Estimates, from a fitted model

Columns: ML-estimated energy gap [eV]; ML-estimated volume per atom [Å³]; ML-estimated linear expansion coefficient [10⁻⁶/K]; ML-estimated bulk modulus K [GPa]
ZnO₀.₈S₀.₂: 2.90 13.46 5.8 119
Tl₂ZnSnSe₄: 1.25 27.0 11.2 25.8
Ga₀.₉₁₇In₀.₀₈₃P₀.₂₂Sb₀.₇₈: 0.83 26.9 6.7 63
Li₂MnSn₃Se₈: 1.14 24.8 15.2 34.6
InAs₀.₉₅Sb₀.₀₅: 0.36 28.2 4.9 58
Zn2GeO3: 3.22 13.87 6.1 82
Ce₀.₉Pr₀.₁Zn₀.₈P₂: 0.57 21.0 11.6 83
Li0.85Cs0.15Br: 7.04 25.2 48.5 20.3
Ti₀.₉Zr₀.₁Se₂ (P6₃/mmc, #194): 0.06 22.0 16.3 39.0
Pr₄Ga₁.₉₂In₀.₀₈O₉: 4.57 15.63 8.5 120
Ca15P6N20: 3.49 13.15 10.3 118
Y₂Pd₃O₆: 1.47 12.56 8.8 159
Cd₀.₉₆₉Fe₀.₀₃₁S: 2.49 24.7 3.9 61
NiO0.91F0.09: 3.81 9.41 11.5 187
Zn₀.₉₉Ni₀.₀₁O (P6₃mc, #186): 3.30 12.02 4.2 142
Na2Te10Pd: 0.58 31.6 23.2 25.1
Al₂Zn₃Te₆ (P3m1, #156): 2.37 29.5 9.0 38.7
KRhO₂: 1.85 12.77 11.2 127
IrAl₃As₃: 1.23 19.15 8.2 98
Na₂ZrTeO₆: 3.64 11.91 10.3 138
Ge0.06Sn0.94Se2: 1.21 26.1 12.1 31.8
Sb₂Se₂.₉₁Te₀.₀₉: 1.08 27.3 19.2 30.4
BaH₄O₆Se (C2/c, #15): 5.29 12.20 24.0 30.8
N2OTa (R-3m): 1.81 11.59 4.6 196